Machine-learning estimates for materials that may not exist (not simulated directly).

* Br4H2NpU (P-6m2): ML-hybrid DFT (HSE06) estimated band gap 2.3 eV
* LaO6SbSn (P312): ML-DD-r2SCANH with spin-orbit coupling estimated band gap 6.4 eV
* Cu2S3Te (Cc): ML-hybrid DFT (HSE06) estimated band gap 1.6 eV
* CsNa3Ag2As2 (Pm): ML-hybrid DFT (HSE06) estimated band gap 1.2 eV
* Br10Cs3Cu2Rb3 (P-1): ML-hybrid DFT (HSE06) estimated band gap 1.4 eV
* Ba6Br3IrS2 (C2/m): ML-hybrid DFT (HSE06) estimated band gap 0.0 eV
* CrMnS4Zn (Imma): ML-hybrid DFT (HSE06) estimated band gap 0.0 eV
* Br2F12HLi5Na2 (R-3m): ML-hybrid DFT (HSE06) estimated band gap 4.5 eV
* Pr7Pt3 (P-3m1): ML-hybrid DFT (HSE06) (remark: 4f levels left out) estimated band gap 0.0 eV
* Al2BiErO6 (C2/m): an ML model of an optimally tuned hybrid with spin-orbit coupling (remark: 4f levels left out) estimated band gap 4.3 eV
* AuDyP2 (R-3m): ML-DD-r2SCANH (remark: 4f levels left out) estimated band gap 0.2 eV
* Na3Co(CO3)(AsO4) (C2/m): ML-hybrid DFT (HSE06) estimated band gap 4.4 eV
* Cd2K2Te3 (P4_12_12): ML-hybrid DFT (HSE06) estimated band gap 2.0 eV
* Ba24SbV15O64 (R3m): ML-hybrid DFT (HSE06) estimated band gap 5.3 eV
* BaCa2O8P2 (R-3m): ML-hybrid DFT (HSE06) estimated band gap 7.3 eV
* C14H15NTe4 (P-1): ML-hybrid DFT (HSE06) estimated band gap 1.6 eV